compound, space group, case, method, remark, result
HfO₆SnTi(111̄) slab, "P2₁/c, #14", from the bulk band edges, ML-r2SCAN, -, ionization energy 7.73 eV
a-Ge₇As₉Si₁₀Se₇₄, -, -, an ML model of a learned potential, -, density 3.75 g/cm³
FeO₁₅V₅, "R3̄, #148", -, ML-r2SCAN+U+rVV10, -, hole mass 7.9 m_e
NaCuTiS3, P2, -, ML-r2SCAN, -, predicted band gap 0.38 eV
Br₄LiMgNa, "Imma, #74", "lithium hopping between interstitial positions, ion charge: 1, path: the easiest", ML-HSE06 on a learned potential's paths, -, migration barrier 0.09 eV
"R-3m RbHoS2(10-14) on Fd-3m Si(110), fit 2", -, -, ML-r2SCAN+rVV10 with HSE06 band edges, 4f levels left out, valence offset (film less substrate) -1.74 eV
CaMgBe4P4, Amm2, -, ML-r2SCAN, -, electron effective mass 0.38 electron masses
ordered BeZnSe₀.₅S₁.₅, "C2, #5", -, ML-r2SCAN+rVV10, -, mean lattice thermal conductivity with one isotope of each element at 300 K by the Boltzmann equation in r2SCAN 20.2 W/(m K)